Estimated by a model fitted to DFT

According to surrogate HSE06 hybrid DFT, a germanium atom occupying a carbon lattice site next to a vanadium interstitial in 4H-SiC (P6_3mc) has an E_b (Ge_C^0 + vanadium_i^0 -> (Ge_C-vanadium_i)^0, energy cost of separating the pair) of 0.33 eV.